Machine-learning estimates, not calculations

Q: What does estimated r²SCAN+rVV10 give for Im-3m Na(110) on Fm-3m BaTe(100) (remark: this method failed a lab check: work of separation)?
A: The work of separation is 0.3 J/m².

Task: estimate the estimated r²SCAN+rVV10 result for Sc$_{2}$C(01$\bar{1}$1) (P$\bar{3}$m1) on Cu(111) (Fm$\bar{3}$m).
Answer: work of separation 2.6 J/m²

Q: What does estimated r²SCAN+rVV10 give for I41/amd Sn(100) on P21/m Ir4Si5(001)?
A: The work of separation is 1.9 J/m².

Task: estimate the estimated r²SCAN+rVV10 result for TiAl(001) (P4/mmm) on SrWO$_{4}$(001) (I4$_{1}$/a) (remark: this method failed a lab check: work of separation).
Answer: work of separation 1.9 J/m²

Task: estimate the estimated r²SCAN+rVV10 result for P42/ncm AuBr(001) on R-3m KDyS2(0001).
Answer: work of separation 0.3 J/m²

Q: What does estimated r²SCAN+rVV10 give for Pt(110) (Fm$\bar{3}$m) on Sr$_{3}$Sn$_{2}$O$_{7}$(100) (Cmcm) (remark: this method failed a lab check: work of separation)?
A: The work of separation is 1.4 J/m².

Q: What does estimated r²SCAN+rVV10 give for Pb(001) bonded to TiN(001) (remark: this method has passed no lab check, and failed one on pairs that react)?
A: The work of separation is 0.8 J/m².

Q: What does estimated r²SCAN+rVV10 give for MoP(0001) (P$\bar{6}$m2) on InVO$_{4}$(010) (Cmcm) (remark: this method failed a lab check: work of separation)?
A: The work of separation is 2.7 J/m².

Q: What does estimated r²SCAN+rVV10 give for TiAlN$_{2}$(110) (P4/mmm) [rock salt (100)] on Ni$_{3}$Se$_{2}$(01$\bar{1}$2) (R32)?
A: The work of separation is 0.9 J/m².

Q: What does estimated r²SCAN+rVV10 give for Mo$_{3}$Si(110) (Pm$\bar{3}$n) on SrCN$_{2}$(01$\bar{1}$2) (R$\bar{3}$m) (remark: this method failed a lab check: work of separation)?
A: The work of separation is 1.7 J/m².

Q: What does estimated r²SCAN+rVV10 give for V$_{3}$B$_{4}$(001) (Immm) on TiAlN$_{2}$(001) (P4/mmm) [rock salt (100)]?
A: The work of separation is 6.5 J/m².

Q: What does estimated r²SCAN+rVV10 give for P63/mmc Er(10-11) on P63/mmc K3Bi(10-10) (remark: this method failed a lab check: work of separation)?
A: The work of separation is 0.8 J/m².

Q: What does estimated r²SCAN+rVV10 give for Na(110) (Im$\bar{3}$m) on Sr$_{3}$SnO(110) (Pm$\bar{3}$m)?
A: The work of separation is 0.5 J/m².

Q: What does estimated r²SCAN+rVV10 give for GeO$_{2}$(100) (P4$_{2}$/mnm) on SrCuAs(10$\bar{1}$2) (P6$_{3}$/mmc)?
A: The work of separation is 1.2 J/m².

Task: estimate the estimated r²SCAN+rVV10 result for ScAl$_{3}$(110) (Pm$\bar{3}$m) on Nb$_{5}$Te$_{4}$(100) (I4/m).
Answer: work of separation 1.1 J/m²

Q: What does estimated r²SCAN+rVV10 give for HfC(100) (Fm$\bar{3}$m) on CuSbS$_{2}$(100) (Pnma) (remark: this method failed a lab check: work of separation)?
A: The work of separation is 1.1 J/m².